Calculated results with some random noise added

rutile GeO2, -1 state of F_i by approximate r2SCAN → rate-limiting migration barrier (along [0 0 1]) 0.14 eV